junction between BaZrO3 and Sr0.5Pb0.5HfO3, strained to Ba0.5Ca0.5Zr0.25Hf0.75O3 (001); an ML model of a dielectric-dependent hybrid + SOC (remark: this method failed a lab check); CBM of Sr0.5Pb0.5HfO3 relative to BaZrO3 0.1 eV
SrCuO2 [#65], (111) surface plane, from the bulk band edges; ML-r²SCAN; E_vac − E_VBM 4.3 eV
Mg2BiI [P3m1]; ML-r²SCAN+rVV10; average LTC at 300 K excluding isotope scattering, from r2SCAN Boltzmann transport calculations 1.4 W m⁻¹ K⁻¹
Na3LiLa4Te4O4 [#4]; ML-r²SCAN; CBM effective mass 1.4 m0